Estimates, from a fitted model

Columns: ML-estimated bandgap [eV]; ML-estimated volume per atom [Å³]; ML-estimated thermal conductivity κ [W/m·K]; ML-estimated polycrystalline bulk modulus [GPa]
Sr3Al0.9Ga0.1As3, 1.29 28.4 1.3 44.9
Cs4 Ge1 S4, 3.23 35.5 0.57 16.3
Sb2O2.45S0.55, 2.74 17.99 2.0 26.8
Au2 F2 O3 Pb1, 2.10 15.13 1.9 75
Ba3Dy2P3.9Ta0.1S16, 3.13 24.9 0.9 33.3
Rb2SnCl4.5Br1.5, 3.70 30.2 0.71 12.3
Rb2InAgBr6, 2.41 32.9 0.54 24.4
As0.8P0.2, 0.36 21.7 4.7 35.6
Eu1.9Y0.1O3, 4.14 15.75 3.5 133
KNa0.1Li0.9Te, 2.94 30.2 1.3 20.7
ZnH6Cl0.06Br1.94O3, 5.36 13.01 1.1 19.9
Na2 O2 Pd1, 1.69 13.22 4.2 72
Ga0.74Te0.26Mn0.55Sb0.45, 0.55 22.5 5.5 47.5
Y0.9Ga0.1NbO4, 4.51 12.18 2.6 171
O1 S1 Sb1 Tl1 (R-3m), 1.82 22.9 1.0 24.8
Sn0.81Sr0.19S, 1.31 25.0 0.75 42.4